Ca<sub>2</sub>SnSe<sub>2</sub>S in P-3m1 | ML-HSE06 | estimated minimum direct energy gap 1.94 eV
AlAsSe<sub>4</sub> in P2<sub>1</sub>/c | ML-HSE06+D3 | estimated minimum direct energy gap 1.94 eV
CdZnAl<sub>4</sub>As<sub>4</sub>Te<sub>2</sub> in Pmc2<sub>1</sub> | ML-HSE06 | estimated minimum direct energy gap 1.94 eV
Ga2SnO3 in P1 | ML-r2SCAN | estimated minimum direct energy gap 0.87 eV
RbLiSeO<sub>4</sub> in P6<sub>3</sub> | ML-r2SCAN | estimated minimum direct energy gap 4.91 eV
MgTeO<sub>4</sub> in I-4 | ML-HSE06 | estimated minimum direct energy gap 5.08 eV
Mg<sub>14</sub>AlSnTe<sub>17</sub> in I4 | ML-HSE06+D3 | estimated minimum direct energy gap 0.86 eV
Ca<sub>2</sub>Hf<sub>4</sub>SbAs<sub>3</sub>O<sub>20</sub> in Fmmm | ML-HSE06 | estimated minimum direct energy gap 4.55 eV
SiVO4 in P21/m | ML-HSE06 | estimated minimum direct energy gap 3.04 eV
Ba<sub>2</sub>N<sub>2</sub>YCu<sub>3</sub>O<sub>8</sub> in P222<sub>1</sub> | ML-HSE06 | estimated minimum direct energy gap 2.22 eV
Rb<sub>5</sub>GeP<sub>3</sub> in Pnma | ML-HSE06 | estimated minimum direct energy gap 1.59 eV
Mg<sub>4</sub>BeS<sub>5</sub> in C2/m | ML-HSE06 | estimated minimum direct energy gap 4.19 eV
NiZn<sub>3</sub>O<sub>3</sub>F<sub>5</sub> in P2/m | ML-r²SCAN+rVV10 | estimated minimum direct energy gap 0.41 eV
Be<sub>3</sub>MgO<sub>4</sub> in P4/mmm | ML-HSE06 | estimated minimum direct energy gap 7.49 eV
Cs<sub>2</sub>La<sub>3</sub>Mn<sub>5</sub>BeO<sub>13</sub> in Cc | ML-HSE06 | estimated minimum direct energy gap 1.81 eV
Sn(MoO4)2 in C2/c | ML-r²SCAN+rVV10 | estimated minimum direct energy gap 3.05 eV
Mn<sub>2</sub>CoSnO<sub>4</sub> in I-4 | ML-r²SCAN+U | estimated minimum direct energy gap 0.96 eV
Na13Li14AlAs10 in R-3 | ML-HSE06 | estimated minimum direct energy gap 1.79 eV
K<sub>3</sub>Mo<sub>2</sub>O<sub>8</sub> in C2/m | ML-r²SCAN+U | estimated minimum direct energy gap 1.19 eV
SrSm<sub>2</sub>Hf<sub>3</sub>Mn<sub>6</sub>Se<sub>16</sub> in P2<sub>1</sub>/c | ML-HSE06 (remark: 4f levels left out) | estimated minimum direct energy gap 1.80 eV
magnesium tin nitride (MgSnN<sub>2</sub>) in Pbam | ML-HSE06 | estimated minimum direct energy gap 2.15 eV
Cs2Ba(NO2)4 in C2/m | ML-HSE06 | estimated minimum direct energy gap 4.03 eV
Pb<sub>3</sub>Bi<sub>2</sub>Se<sub>2</sub>S<sub>4</sub> in R-3m | ML-r²SCAN+rVV10 | estimated minimum direct energy gap 0.62 eV
C8H6F3NaO2 in C2/c | ML-HSE06 | estimated minimum direct energy gap 4.99 eV